Learned estimates of DFT results for real and hypothetical materials (not first-principles results)

When a neutral missing S atom (V(S)) in Ag₅Si₂S₇ (P3m1) (S-rich) is calculated with ML-r2SCAN, the formation energy is 0.5 eV.

We ran ML-r2SCAN on a neutral missing O atom (V(O)) in Cu₂ZnGeO₄ (R3̄) (O-rich) and found that its formation energy is 3.7 eV.

When a neutral Sr vacancy in Sr3SiO5 (P4/ncc) (Sr-rich) is calculated with ML-r2SCAN, the formation energy is 7.8 eV.

When a neutral Ga vacancy in Ba2Zn7Ga (P-4m2) (Ga-rich) is calculated with ML-r2SCAN, the formation energy is 1.1 eV.

We ran ML-r2SCAN on a neutral missing Mg atom (V(Mg)) in Sr₆Ca₃Mg₂Zn₄Ni₃ (P3̄) (Mg-rich) and found that its formation energy is 0.8 eV.

When a neutral missing N atom (Va(N)) in GaTi₂V₂N₃ (P6₃/mmc) (N-rich) is calculated with ML-r2SCAN, the formation energy is 2.8 eV.

When a neutral missing O atom (V(O)) in Al₂SeO₆ (P4₂/mnm) (O-rich) is calculated with ML-r2SCAN+U, the formation energy is 2.6 eV.

When a neutral missing Mn atom (V(Mn)) in MnPdPtCu (F4̄3m) (Mn-rich) is calculated with ML-r2SCAN, the formation energy is 2.1 eV.

When a neutral V vacancy in Gd2MnAgV2O2 (P-4m2) (V-rich) is calculated with ML-r2SCAN, the formation energy is 0.8 eV.

When a neutral missing Cl atom (V(Cl)) in LiCa₂IBr₂ClF (P2₁/m) (Cl-rich) is calculated with ML-r2SCAN+rVV10, the formation energy is 5.2 eV.

We ran ML-r2SCAN+U on a neutral S vacancy in Na4Mg2Si3S10 (C2/c) (S-rich) and found that its formation energy is 2.6 eV.

When a neutral missing Cu atom (V(Cu)) in Cu₂MnGeS₄ (I4̄2m) (Cu-rich) is calculated with ML-r2SCAN, the formation energy is 0.6 eV.